Machine-learning estimates for possibly hypothetical materials (not first-principles results):

Crystal; Symmetry; Theory; Remark; Result
S-Ga-Si glass (30 at.% Ga and 15 at.% Si, balance S); -; ML-r2SCAN+rVV10; a learned potential made the glass; energy of formation -0.57 eV atom⁻¹
GaCoSn; I4/mmm; ML-r²SCAN; -; unscreened plasma frequency 4.16 eV
Pnma GdAlO3(001) on I4/mmm Ba2ZrS4(001), fit 2; -; ML-r2SCAN+rVV10 with HSE06 band edges; 4f levels left out; valence band offset Ev(GdAlO₃) − Ev(Ba₂ZrS₄) -1.67 eV
bilayer GeI2; -; ML-r2SCAN+rVV10; this method failed a lab check; separation energy per unit area 0.202 J m⁻²
AgPO2Br2; I-4; ML-r²SCAN; -; hole effective mass mp* 3.4 mₑ
GaP₁₋ₓSbₓ (x = 0.625)–InₓGa₁₋ₓP (x = 0.875) heterointerface, (001) orientation, at the in-plane lattice constant of InP; -; ML-HSE06 with spin–orbit coupling; this method failed a lab check; valence band offset Ev(GaP₀.₃₇₅Sb₀.₆₂₅) − Ev(In₀.₈₇₅Ga₀.₁₂₅P) 0.78 eV
Pu₃GaTe₂; P4/mmm; ML-r2SCAN+rVV10; -; unscreened plasma frequency 1.45 eV
Rb3KCaCl6; R-3c; ML-r2SCAN+rVV10; -; CBM effective mass 0.44 mₑ